However they are worded, all statements below give machine-learned estimates of the named method's results, not calculations or measurements. Some random noise has been added.

The defect binding energy (pair and separate parts all uncharged, positive means bound) for one Pt atom in an interstitial position directly beside a single Ba atom replacing Si in silicon, according to estimated HSE06, is about 2.7 eV.
Within the estimated r2SCAN+rVV10 approximation, the relaxed separation work (lower of the values for leaving the impurity on the film or on the substrate) for CuZn(110) in contact with baddeleyite-type HfO2(111) across an interface containing an amount of Cl equivalent to 0.62 ML (remark: this method failed a lab check: a work of adhesion's change between two substrates) takes the value 0.76 J/m2.
As for Ru(0001) bonded to Al2SiO5(001) (andalusite structure) with S at a dose of 7.4e14 cm^-2 in between (remark: this method failed a lab check: a work of adhesion's change between two substrates), the relaxed separation work with estimated r2SCAN+rVV10 comes out at about 0.3 J/m².
Here the binding energy (cost of moving the two defects far apart, all species neutral) for substitutional Ta on the Al site immediately neighbouring P substituting for La in LaAlO3 is given by estimated HSE06 as 1.6 eV.
The interfacial work of separation obtained with estimated r2SCAN+rVV10 for the CuAu(101)/ZrO2(001) (tetragonal zirconia structure) boundary decorated with 11.6 F atoms per square nanometre (remark: this method failed a lab check: a work of adhesion's change between two substrates) is 1.57 J/m2.
At the estimated r2SCAN level, the interface segregation energy (referenced to the dopant inside the semiconductor, negative if the best interface site attracts it) for the V3Ir/Si(001) interface with an interstitial Pt atom (remark: an idealized interface) is -2.2 eV.
Estimated HSE06 predicts the binding energy (separated minus paired, all defects neutral) for the Mn_Al substitutional defect adjacent to a vacancy on the Al sublattice in Al2O3 (R-3c) to be 2.1 eV.
Result for Sn(100)/SiO2(111) (α-cristobalite structure) with O impurities at 1.1e15 cm⁻² between film and substrate (remark: not checked against measurements), estimated r2SCAN level, impurity-modified work of separation: about 0.2 J/m².
